Learned estimates of DFT results for real and hypothetical materials (not calculations).

* Al4 Ba2 Pt1 Sn3 in P-4m2: ML-r²SCAN E_coh 3.89 eV per atom
* Li2 N4 Pu3 in R-3m: ML-r²SCAN E_coh 4.81 eV per atom
* Al2 Ca1 La1 Sr2 in P-3m1: ML-r²SCAN E_coh 2.95 eV per atom
* Se4 Y2 Zn1 in P21/m: ML-r2SCAN+rVV10 E_coh 4.77 eV per atom
* MnHfTe4 in P-43m: ML-r2SCAN+rVV10 E_coh 3.95 eV per atom
* Li2 N4 Pu1 U1 in P2/c: ML-r²SCAN E_coh 5.18 eV per atom
* Al2 Ga2 Sb2 Sn1 Te1 in P41: ML-r2SCAN+rVV10 E_coh 3.33 eV per atom
* Au2 Cd6 Cu1 Pr3 Zr1 in P1: ML-r²SCAN E_coh 3.11 eV per atom
* GaFeRe2Au2F18 in P4bm: ML-r²SCAN E_coh 4.05 eV per atom
* NaMn9Fe4Ge3As13 in P2221: ML-r²SCAN E_coh 3.53 eV per atom
* Br6 Cd1 Li2 Pb1 in R3: ML-r2SCAN+rVV10 E_coh 2.93 eV per atom
* F6 Ta1 Tl1 in P2/c: ML-r2SCAN+rVV10 E_coh 5.23 eV per atom